Estimated by a model fitted to DFT

crystal; method; remark; work of separation [J m-2]
orthorhombic IrGe(011)/rhombohedral Bi2Se3(0001) interface; ML-predicted r²SCAN+rVV10; this method failed a lab check: work of separation; 0.6
hexagonal NbN(10-11)/cubic Cu3NbSe4(110) interface; ML-predicted r²SCAN+rVV10; this method failed a lab check: work of separation; 1.71
tetragonal Co2B(110)/rhombohedral PdCoO2(01-15) interface; ML-predicted r²SCAN+rVV10; -; 3.24
fcc Co(100)/TiSi2(111) [Fddd] interface; ML-predicted r²SCAN+rVV10; -; 3.95
L12 ThRh3(111)/cubic SrMg(100) interface; ML-predicted r²SCAN+rVV10; -; 2.7
Pm-3m TiRu(100) on I4/mmm Sr2ZnN2(001); ML-predicted r²SCAN+rVV10; this method failed a lab check: work of separation; 2.02
cubic CoSi(100)/tetragonal W2B(101) interface; ML-predicted r²SCAN+rVV10; -; 4.75
cubic LaPd3(110)/tetragonal Ti5Se4(110) interface; ML-predicted r²SCAN+rVV10; -; 1.8
C2/m Ni3Sn4(100) on Cmc21 Ca3Ti2O7(100); ML-predicted r²SCAN+rVV10; this method failed a lab check: work of separation; 1.5
Fm-3m MnO(100) on I4/mmm Ba2HfS4(001); ML-predicted r²SCAN+rVV10; -; 0.69
orthorhombic NaAlF4(010)/monoclinic ScNbO4(110) interface; ML-predicted r²SCAN+rVV10; -; 1.12
orthorhombic TiGe2(010)/cubic Mg2Ge(110) interface; ML-predicted r²SCAN+rVV10; this method failed a lab check: work of separation; 1.4
trigonal Co2AlSi2(11-20)/monoclinic Ga2O3(100) interface; ML-predicted r²SCAN+rVV10; this method failed a lab check: work of separation; 0.63
cubic SrF2(111)/orthorhombic Ag2O3(110) interface; ML-predicted r²SCAN+rVV10; -; 0.71
Fd-3m ZrMo2(110) on Ama2 Sr2GeSe4(010); ML-predicted r²SCAN+rVV10; this method failed a lab check: work of separation; 1.99
cubic Ca(110)/rhombohedral CsICl2(01-12) interface; ML-predicted r²SCAN+rVV10; this method failed a lab check: work of separation; 2.67
tetragonal ThOTe(001)/δ-UO3(100) interface; ML-predicted r²SCAN+rVV10; -; 0.69
P63/mmc V2GaC(0001) on Pm-3m ScPt(110); ML-predicted r²SCAN+rVV10; -; 3.59
R-3m Pt3Te4(0001) on Pm-3m TmTl(110); ML-predicted r²SCAN+rVV10; -; 1.54
P6/mmm LaZn5(11-21) on P2/c MgWO4(010); ML-predicted r²SCAN+rVV10; this method failed a lab check: work of separation; 0.88
zinc-blende BeTe(110)/rhombohedral IrF3(10-14) interface; ML-predicted r²SCAN+rVV10; -; 2.27
fcc Rh(111)/monoclinic BiSe2(10-1) interface; ML-predicted r²SCAN+rVV10; this method failed a lab check: work of separation; 2.46
cubic LiZn(110)/rhombohedral SrCN2(11-20) interface; ML-predicted r²SCAN+rVV10; this method failed a lab check: work of separation; 1.05
B27-TiB(210)/CrB-type NiB(010) interface; ML-predicted r²SCAN+rVV10; -; 3.69